Estimates, from a fitted model

Answer: the room-temperature ML-estimated bulk modulus of Y9Ge15H14C10 is 78 GPa.